Approximate values from a learned model.

Within ML-r2SCAN with HSE06 band edges, S on Ge's site in Rb2GeTeS2 (C2/m) (remark: further charges may be stable) is found to have a (1+/0) charge transition level above the VBM of 0.4 eV.
the ordered ZrSb0.25As0.25P0.5 (0001) surface (No. 187) was studied in ML-r2SCAN meta-GGA, where its surface energy γ equals 1.7 J/m^2.
SiAg6Hg6Ge2S15 (No. 5) was studied in ML-r2SCAN+rVV10, where its direction-averaged phonon thermal conductivity of the isotopically pure crystal at 300 K from the Boltzmann transport equation with r2SCAN equals 0.27 W/m·K.
Within ML-r2SCAN meta-GGA, ordered Hf2BiSb0.5As0.5 (No. 164) is found to have a ħω_p of 2.3 eV.
monolayer BiOBr on PtTe2 was studied in ML-r2SCAN+rVV10, where its unrelaxed interfacial cleavage energy equals 0.2 J/m^2.
Hg0.0625Zn0.9375Se0.75Te0.25/Zn0.375Cd0.5Mg0.125S on GaP(001) was studied in ML-HSE06 with spin–orbit coupling (remark: this method failed a lab check), where its conduction-band edge of Zn0.375Cd0.5Mg0.125S above that of Hg0.0625Zn0.9375Se0.75Te0.25 equals -0.3 eV.
the Nd2Cu2Hg (210) surface (No. 127) was studied in ML-RPBE, where its CO adsorption energy (RPBE) equals -1.2 eV.
Within ML-r2SCAN+rVV10, BaAgSb(10-10) grown on LiTaO3(11-20) (remark: this method failed a lab check) is found to have a W_sep of 0.6 J/m^2.
Within ML-r2SCAN meta-GGA, the a-SiO2/a-HfO2 interface with Ge–Y oxide interlayer (cation ratio 50:50) (remark: a learned potential made the glass; this method failed a lab check; the HfO2 is largely crystalline) is found to have a ΔV_th of -0.19 V.
the Ag4TeO5 (100) surface (No. 2) was studied in an ML model of the study of adsorption in HSE06 (starting from r2SCAN+rVV10's structures), where its DFT-HSE06 adsorption energy of atomic sulfur equals 0.3 eV.
K2SeS2 (No. 36) was studied in ML-r2SCAN meta-GGA, where its r2SCAN electronic dielectric constant equals 4.6.
Within ML-r2SCAN meta-GGA, LaRu2 on BeTe(110) is found to have an interfacial energy of -1.2 J/m^2.
Within ML-r2SCAN+U, the (101) surface of Ba4Fe2TeMoO12 (P21) (from the bulk band edges) is found to have an ionization energy of 4.5 eV.
Within ML-r2SCAN+rVV10, Fm-3m TaC(100) on P63mc ZnO(0001)B, fit 2 (remark: this method failed a lab check) is found to have a W_sep of 2.2 J/m^2.
Within ML-r2SCAN meta-GGA, Mg2Fe3Co9Pd9 (No. 12) is found to have a ΔH_f of -0.1 eV per atom.
Within ML-r2SCAN meta-GGA, YSiIr (No. 166) is found to have an estimated E_gap of 0.0 eV.